| compound | symmetry | functional | hole polaron stabilization energy [meV] |
|---|---|---|---|
| BaLaPSe | R3m | ML-r2SCAN+rVV10 and r2SCAN | 47 |
| CsBeVS₃ | Pnma | ML-r2SCAN+rVV10 and r2SCAN | 70 |
| Li₃ZnGe₂P₃ | P-1 | ML-DFT-r2SCAN | 22 |
| Ag₄GeTe₃ | Cc | ML-DFT-r2SCAN | 7 |
| Zn₇CdBHO₁₀ | P3m1 | ML-DFT-r2SCAN | 254 |
| SrSn₂O₅ | P-1 | ML-DFT-r2SCAN | 344 |
| BaMg2Bi4Se4S5 | P-1 | ML-r2SCAN+rVV10 and r2SCAN | 42 |
| CsSrInS₃ | Cmcm | ML-r2SCAN+rVV10 and r2SCAN | 106 |
| Cu₃TaO₂S₂ | Cmm2 | ML-DFT-r2SCAN | 30 |
| SrScTeO | P222₁ | ML-r2SCAN+rVV10 and r2SCAN | 57 |
| La₃CuPbSe₇ | P-1 | ML-r2SCAN+rVV10 and r2SCAN | 36 |
| Al₄As₂Se₃ | P4₂/mcm | ML-r2SCAN+rVV10 and r2SCAN | 38 |
| CaBi₂HfO₆ | I2₁2₁2₁ | ML-DFT-r2SCAN | 241 |
| Sr3GeS4 | Pmm2 | ML-DFT-r2SCAN | 89 |
| Ba5V4S10O5 | P-1 | ML-DFT-r2SCAN | 113 |
| Ba₂SnSe₃F₂ | Pnma | ML-DFT-r2SCAN | 99 |
| GaScO₃ | Pnma | ML-DFT-r2SCAN | 304 |
| MgHg2S3 | P63cm | ML-DFT-r2SCAN | 46 |
| MgLa₂O₄ | Imma | ML-DFT-r2SCAN | 276 |
| Na₂As₃ | Fddd | ML-r2SCAN+rVV10 and r2SCAN | 18 |
| BaAlSnH | P3m1 | ML-DFT-r2SCAN | 11 |
| Ga₃AlP₄ | P-43m | ML-DFT-r2SCAN | 13 |
| GeAsS₃ | P-31m | ML-r2SCAN+rVV10 and r2SCAN | 48 |
| Ba₂GeLa₄S₁₀ | P4₂/mbc | ML-r2SCAN+rVV10 and r2SCAN | 77 |